# Neural-network predictions for possibly hypothetical materials

Compound; Space group; Method; Result
Sb2NiInO6; P1; ML-r2SCAN+U; stiffness coefficient c44 50.7 GPa
PrNb2Al20 intermetallic; Fm-3m; ML-DFT (r2SCAN); absorption cross section per particle volume (C_abs/V) for a small sphere immersed in water, 700 to 1350 nm 2.61 μm²/μm³